Properties predicted by machine learning for known or invented materials:

compound & space group & system & functional & result \\
\hline
Bi6IO12(01-12) surface & R-3 & - & ML-r2SCAN & adsorption energy of H2O by r2SCAN -0.61 eV \\
RuRh(0001) surface & P-6m2 & - & ML-r2SCAN & adsorption energy of N by r2SCAN -0.92 eV \\
W3Nb2Co6(100) surface & P21/c & - & an ML model of the study of adsorption in HSE06+D4 (starting from r2SCAN's structures) & adsorption energy of C by HSE06+D4 1.23 eV \\
La4CrBi5Pd12(010) surface & Cmmm & - & ML-RPBE & adsorption energy of CO by RPBE -0.92 eV \\
Ac4MnS7(001) surface & C2/m & - & an ML model of the study of adsorption in HSE06+D4 (starting from r2SCAN's structures) & adsorption energy of CO by HSE06+D4 -0.47 eV \\
Pr2TaSbO8(001) surface & I-4m2 & - & an ML model of the study of adsorption in HSE06+D4 (starting from r2SCAN's structures) & adsorption energy of OH by HSE06+D4 1.96 eV \\
LaTi4SnIr(112) surface & I4/mmm & - & ML-r2SCAN & adsorption energy of H by r2SCAN -1.21 eV \\
Ta2Au3Cu(102) surface & P4/nmm & - & ML-RPBE & adsorption energy of NH2 by RPBE -0.94 eV \\
YbV31C31H & C2/m & (110) surface & ML-RPBE & adsorption energy of CO by RPBE -1.29 eV \\
ScRhBi2(001) surface & P4/nmm & - & an ML model of the study of adsorption in HSE06+D4 (starting from r2SCAN's structures) & adsorption energy of H by HSE06+D4 0.03 eV \\
Ge2IrO6(010) surface & Cmmm & - & an ML model of the study of adsorption in HSE06 (starting from r2SCAN's structures) & adsorption energy of CO by HSE06 -0.61 eV \\
TlScZrTiTe6 & P312 & (0001) surface & ML-RPBE & adsorption energy of H by RPBE 0.92 eV \\
La2IrAgZn(201) surface & P21/m & - & ML-RPBE & adsorption energy of H by RPBE -0.48 eV \\
Fe7Co24Ge(111) surface & Pm-3m & - & ML-r2SCAN & adsorption energy of CH3 by r2SCAN 0.28 eV \\
NiTi2NbN5(0001) surface & P-6m2 & - & ML-r2SCAN & adsorption energy of H by r2SCAN -0.93 eV \\
Cs4Zn2InBi3S10(010) surface & I222 & - & ML-r2SCAN & adsorption energy of H by r2SCAN 0.69 eV \\
NaCl-type TmS(210) surface & - & - & ML-RPBE & adsorption energy of O by RPBE -1.46 eV \\
Mg6Ga2Al(100) surface & C2/m & - & ML-RPBE & adsorption energy of H by RPBE 0.01 eV \\
Sr4IrO6(11-20) surface & R-3c & - & an ML model of the study of adsorption in HSE06+D4 (starting from r2SCAN's structures) & adsorption energy of H by HSE06+D4 -1.08 eV \\
Y2Zn3Ge & Pmc21 & (013) surface & ML-r2SCAN & adsorption energy of CO by r2SCAN -1.63 eV \\
HfTiC2(110) surface & P4/mmm & - & an ML model of the study of adsorption in HSE06+D4 (starting from r2SCAN's structures) & adsorption energy of N by HSE06+D4 -0.40 eV \\
Y3Al3Bi2Ru8(110) surface & Pm-3m & - & ML-RPBE & adsorption energy of N by RPBE -1.23 eV \\
BaAs2O4(0001) surface & P-31m & - & ML-r2SCAN & adsorption energy of H2O by r2SCAN -0.54 eV \\
NpCu(110) surface & Pm-3m & - & an ML model of the study of adsorption in HSE06 (starting from r2SCAN's structures) & adsorption energy of CO by HSE06 -1.60 eV \\
Pt11Ge8(101) surface & Pnma & - & ML-RPBE & adsorption energy of OH by RPBE 0.03 eV \\
MgCo2B2(111) surface & Fddd & - & ML-RPBE & adsorption energy of N by RPBE -0.66 eV \\
Au3Pd4Ga(114) surface & I4/mmm & - & ML-RPBE & adsorption energy of Cl by RPBE -0.48 eV \\
MgRuCuZn & Pmmm & (010) surface & ML-r2SCAN & adsorption energy of O by r2SCAN -0.64 eV \\
CoAg4Sb4Te(0001) surface & P3m1 & - & ML-RPBE & adsorption energy of H by RPBE 0.38 eV \\
Ba4BiAsPdPt & Cm & (11-2) surface & ML-r2SCAN & adsorption energy of F by r2SCAN -2.25 eV \\
CaCu2P2(001) surface & I4/mmm & - & ML-r2SCAN & adsorption energy of F by r2SCAN -2.07 eV \\
SmZr2In4(101) surface & I4/mmm & - & an ML model of the study of adsorption in HSE06+D4 (starting from r2SCAN's structures) & adsorption energy of N by HSE06+D4 -1.70 eV \\